Estimated by a model fitted to DFT

surrogate HSE06 predicts that Cl incorporated on the C sublattice adjacent to O incorporated on the C sublattice in 4H-SiC has a binding energy (positive if they attract) (Cl_C(+3) + O_C(+2) → Cl_C–O_C(+5)) of -2.2 eV.
estimated HSE06 gives As on Hf's site next to F on O's site in monoclinic HfO2 in P21/c a binding energy (positive if they attract) (As_Hf(-3) + F_O(-1) → As_Hf–F_O(-4)) of 1.55 eV.
estimated HSE06 predicts that Se on O's site next to Sn on Zn's site in InGaZnO4 in P2/m (an ordered alloy) has a binding energy (positive if they attract) (between neutral defects) of -0.02 eV.